Estimated by a model fitted to DFT

* P-3m1 Ti2O(0001) on I-42d SiO2(100): ML-estimated r2SCAN+rVV10 (remark: this method failed a lab check: work of separation) ideal work of separation (W_sep) 3.47 J/m²
* Fm-3m ZrN(100) on R-3m BaTiF6(11-20): ML-estimated r2SCAN+rVV10 (remark: this method failed a lab check: work of separation) ideal work of separation (W_sep) 1.29 J/m²
* hexagonal MoC (11-20)/orthorhombic CaNb2O6 (100) junction: ML-estimated r2SCAN+rVV10 (remark: this method failed a lab check: work of separation) ideal work of separation (W_sep) 1.36 J/m²
* orthorhombic NiSi (001)/orthorhombic Cr3C (001) junction: ML-estimated r2SCAN+rVV10 ideal work of separation (W_sep) 4.98 J/m²
* tetragonal Mo2B (101)/hexagonal YSi2 (10-11) junction: ML-estimated r2SCAN+rVV10 ideal work of separation (W_sep) 3.73 J/m²
* tetragonal Hf3Si2 (111)/orthorhombic Cu2CdSiS4 (110) junction: ML-estimated r2SCAN+rVV10 (remark: this method failed a lab check: work of separation) ideal work of separation (W_sep) 1.97 J/m²
* monoclinic Ni5Ge3 (110)/monoclinic TiS3 (101) junction: ML-estimated r2SCAN+rVV10 (remark: this method failed a lab check: work of separation) ideal work of separation (W_sep) 1.29 J/m²
* hexagonal YSi2 (10-10)/orthorhombic PbBr2 (001) junction: ML-estimated r2SCAN+rVV10 (remark: this method failed a lab check: work of separation) ideal work of separation (W_sep) 0.37 J/m²
* tetragonal GeO2 (110)/tetragonal CdSnP2 (100) junction: ML-estimated r2SCAN+rVV10 ideal work of separation (W_sep) 0.87 J/m²
* cubic Sc4C3 (100)/cubic ScN (100) junction: ML-estimated r2SCAN+rVV10 ideal work of separation (W_sep) 1.93 J/m²
* orthorhombic Zn2SnO4 (101) [spinel (111)]/orthorhombic AlGaN2 (010) [wurtzite (10-10)] junction: ML-estimated r2SCAN+rVV10 ideal work of separation (W_sep) 2.17 J/m²
* I-42d CuAlSe2(110) on R-3m MgCN2(01-12): ML-estimated r2SCAN+rVV10 ideal work of separation (W_sep) 0.26 J/m²
* monoclinic Hf2Te (001)/cubic FeNi3 (100) junction: ML-estimated r2SCAN+rVV10 ideal work of separation (W_sep) 2.41 J/m²
* hexagonal Hf5Ge3 (10-10)/cubic VH2 (111) junction: ML-estimated r2SCAN+rVV10 ideal work of separation (W_sep) 3.29 J/m²
* cubic Y2C3 (100)/orthorhombic CoAsS (100) junction: ML-estimated r2SCAN+rVV10 (remark: this method failed a lab check: work of separation) ideal work of separation (W_sep) 2.26 J/m²
* Ca(111) on CaSnO3(001) (orthorhombic perovskite structure): ML-estimated r2SCAN+rVV10 (remark: this method failed a lab check: a work of adhesion's change between two substrates) separation work 3.23 J/m²
* cubic ZrN (100)/hexagonal CdS (10-10) junction: ML-estimated r2SCAN+rVV10 (remark: this method failed a lab check: work of separation) ideal work of separation (W_sep) 1.13 J/m²
* tetragonal LaCuOS (001)/cubic ZnS (110) junction: ML-estimated r2SCAN+rVV10 ideal work of separation (W_sep) 0.81 J/m²
* trigonal V6C5 (0001)/cubic Cs (111) junction: ML-estimated r2SCAN+rVV10 ideal work of separation (W_sep) 1 J/m²
* R-3m Sb(01-15) on I4/mcm Mo5Ge3(101): ML-estimated r2SCAN+rVV10 ideal work of separation (W_sep) 2.13 J/m²
* cubic LaRu2 (110)/hexagonal MoP (0001) junction: ML-estimated r2SCAN+rVV10 ideal work of separation (W_sep) 4.47 J/m²
* hexagonal NbGe2 (10-11)/hexagonal YGa2 (11-20) junction: ML-estimated r2SCAN+rVV10 ideal work of separation (W_sep) 2.36 J/m²
* P63/m Si3N4(10-10) on F-43m BAs(110): ML-estimated r2SCAN+rVV10 ideal work of separation (W_sep) 1.62 J/m²
* cubic FeSi (100)/orthorhombic Zn2SnO4 (001) [spinel (100)] junction: ML-estimated r2SCAN+rVV10 ideal work of separation (W_sep) 2.63 J/m²
* TaN (11-20) [P-6m2]/rhombohedral Bi2Te2Se (0001) junction: ML-estimated r2SCAN+rVV10 (remark: this method failed a lab check: work of separation) ideal work of separation (W_sep) 1.35 J/m²
* cubic ZrB12 (100)/orthorhombic ZrO2 (100) junction: ML-estimated r2SCAN+rVV10 (remark: this method failed a lab check: work of separation) ideal work of separation (W_sep) 2.37 J/m²
* Rh (111)/TaSi2 (10−11) interface: ML-estimated r2SCAN+rVV10 (remark: this method has passed no lab check, and failed one on pairs that react) separation work 4.75 J/m²
* tetragonal HfSiO4 (101)/rhombohedral CuRhO2 (10-14) junction: ML-estimated r2SCAN+rVV10 ideal work of separation (W_sep) 0.87 J/m²
* cubic TbMg (110)/cubic HfRu (110) junction: ML-estimated r2SCAN+rVV10 ideal work of separation (W_sep) 2.97 J/m²
* P63/mcm Sc5Si3(10-10) on P63/mcm Hf5Al3N(10-10): ML-estimated r2SCAN+rVV10 ideal work of separation (W_sep) 3.78 J/m²
* orthorhombic BaAg2 (011)/rhombohedral CaGa2As2 (11-20) junction: ML-estimated r2SCAN+rVV10 (remark: this method failed a lab check: work of separation) ideal work of separation (W_sep) 1.22 J/m²
* orthorhombic YSi (001)/tetragonal K2MgH4 (001) junction: ML-estimated r2SCAN+rVV10 (remark: this method failed a lab check: work of separation) ideal work of separation (W_sep) 0.6 J/m²